Estimated by a model fitted to DFT

tetragonal Zr$_{3}$Te(100) with a hexagonal NbN(10-12) overlayer
functional: surrogate r²SCAN+rVV10
work of separation (WoS): 4.2 J/m^2

bcc Ta(110) with a tetragonal Ni$_{3}$P(101) overlayer
functional: surrogate r²SCAN+rVV10
work of separation (WoS): 4.6 J/m^2